ML estimates for possibly hypothetical materials (not first-principles results):

ML-DFT (r2SCAN) run on a-SiO2/a-HfO2 interface with Tb–Ce oxide interlayer (cation ratio 75:25) (remark: a learned potential made the glass; this method failed a lab check; the HfO2 is largely crystalline) finished: threshold voltage shift = -0.453 V
ML-DFT (r2SCAN) run on a-SiO2/a-HfO2 interface with Th–La oxide interlayer (cation ratio 75:25) (remark: a learned potential made the glass; this method failed a lab check; the HfO2 is largely crystalline) finished: threshold voltage shift = -0.457 V
ML-DFT (r2SCAN) run on a-SiO2/a-HfO2 interface with Yb–Sr oxide interlayer (cation ratio 75:25) (remark: a learned potential made the glass; this method failed a lab check; the HfO2 is largely crystalline) finished: threshold voltage shift = -0.528 V
ML-DFT (r2SCAN) run on amorphous SiO2/HfO2 with an oxide layer of 75% Ge and 25% Nd (remark: a learned potential made the glass; this method failed a lab check; the HfO2 is largely crystalline) finished: threshold voltage shift = -0.201 V
ML-DFT (r2SCAN) run on a-SiO2/a-HfO2 interface with Al–Nd oxide interlayer (cation ratio 50:50) (remark: a learned potential made the glass; this method failed a lab check; the HfO2 is largely crystalline) finished: threshold voltage shift = -0.307 V
ML-DFT (r2SCAN) run on a-SiO2/a-HfO2 interface with U–Ac oxide interlayer (cation ratio 75:25) (remark: a learned potential made the glass; this method failed a lab check; the HfO2 is largely crystalline) finished: threshold voltage shift = -0.270 V
ML-DFT (r2SCAN) run on amorphous SiO2/HfO2 gate stack with 3.6×10¹⁴ cations/cm² in its TaO_x dipole layer (remark: a learned potential made the glass; this method failed a lab check; the HfO2 is largely crystalline) finished: threshold voltage shift = -0.220 V
ML-DFT (r2SCAN) run on amorphous SiO2/HfO2 with an oxide layer of 75% Ba and 25% Lu (remark: a learned potential made the glass; this method failed a lab check; the HfO2 is largely crystalline) finished: threshold voltage shift = -1.128 V
ML-DFT (r2SCAN) run on a-SiO2/a-HfO2 interface with Ba–Bi oxide interlayer (cation ratio 50:50) (remark: a learned potential made the glass; this method failed a lab check; the HfO2 is largely crystalline) finished: threshold voltage shift = -1.160 V
ML-DFT (r2SCAN) run on a-SiO2/a-HfO2 interface with La–Ti oxide interlayer (cation ratio 50:50) (remark: a learned potential made the glass; this method failed a lab check; the HfO2 is largely crystalline) finished: threshold voltage shift = -0.355 V
ML-DFT (r2SCAN) run on a-SiO2/a-HfO2 interface with Lu–Tm oxide interlayer (cation ratio 50:50) (remark: a learned potential made the glass; this method failed a lab check; the HfO2 is largely crystalline) finished: threshold voltage shift = -0.239 V
ML-DFT (r2SCAN) run on a-SiO2/a-HfO2 interface with Nb–Tc oxide interlayer (cation ratio 75:25) (remark: a learned potential made the glass; this method failed a lab check; the HfO2 is largely crystalline) finished: threshold voltage shift = -0.294 V
ML-DFT (r2SCAN) run on amorphous SiO2/HfO2 with a mixed-oxide dipole layer (50% Yb, 50% Nb, 10.9×10¹⁴ cations/cm²) (remark: a learned potential made the glass; this method failed a lab check; the HfO2 is largely crystalline) finished: threshold voltage shift = -0.090 V
ML-DFT (r2SCAN) run on a-SiO2/a-HfO2 interface with B–Pa oxide interlayer (cation ratio 50:50) (remark: a learned potential made the glass; this method failed a lab check; the HfO2 is largely crystalline) finished: threshold voltage shift = -0.238 V
ML-DFT (r2SCAN) run on amorphous SiO2/HfO2 gate stack with 10.9×10¹⁴ cations/cm² in its WO_x dipole layer (remark: a learned potential made the glass; this method failed a lab check; the HfO2 is largely crystalline) finished: threshold voltage shift = -0.222 V
ML-DFT (r2SCAN) run on a-SiO2/a-HfO2 interface with P–Nd oxide interlayer (cation ratio 75:25) (remark: a learned potential made the glass; this method failed a lab check; the HfO2 is largely crystalline) finished: threshold voltage shift = -0.495 V
ML-DFT (r2SCAN) run on a-SiO2/a-HfO2 interface with Tb–Nb oxide interlayer (cation ratio 75:25) (remark: a learned potential made the glass; this method failed a lab check; the HfO2 is largely crystalline) finished: threshold voltage shift = -0.285 V
ML-DFT (r2SCAN) run on amorphous SiO2/HfO2 with an oxide layer of 75% Ba and 25% Sr (remark: a learned potential made the glass; this method failed a lab check; the HfO2 is largely crystalline) finished: threshold voltage shift = -1.325 V
ML-DFT (r2SCAN) run on amorphous SiO2/HfO2 with an oxide layer of 75% Mg and 25% Sc (remark: a learned potential made the glass; this method failed a lab check; the HfO2 is largely crystalline) finished: threshold voltage shift = -0.312 V
ML-DFT (r2SCAN) run on a-SiO2/a-HfO2 interface with Dy–Pa oxide interlayer (cation ratio 50:50) (remark: a learned potential made the glass; this method failed a lab check; the HfO2 is largely crystalline) finished: threshold voltage shift = -0.183 V
ML-DFT (r2SCAN) run on a-SiO2/a-HfO2 interface with Ho–Ta oxide interlayer (cation ratio 50:50) (remark: a learned potential made the glass; this method failed a lab check; the HfO2 is largely crystalline) finished: threshold voltage shift = -0.150 V
ML-DFT (r2SCAN) run on a-SiO2/a-HfO2 interface with Ca–Mo oxide interlayer (cation ratio 75:25) (remark: a learned potential made the glass; this method failed a lab check; the HfO2 is largely crystalline) finished: threshold voltage shift = -0.673 V
ML-DFT (r2SCAN) run on a-SiO2/a-HfO2 interface with Al–P oxide interlayer (cation ratio 50:50) (remark: a learned potential made the glass; this method failed a lab check; the HfO2 is largely crystalline) finished: threshold voltage shift = -0.103 V